Predictions of a model fitted to DFT

ZnCrVO<sub>4</sub> (space group Pccm, No. 49) by ML-r²SCAN+U -> hole mass 4.7 m_e
Ba<sub>3</sub>P<sub>2</sub>O<sub>8</sub>(0001) (R-3m) on a BaTiO<sub>3</sub>(110) (P4mm) substrate by ML-r²SCAN+rVV10 (remark: this method failed a lab check) -> work of separation 0.52 J/m²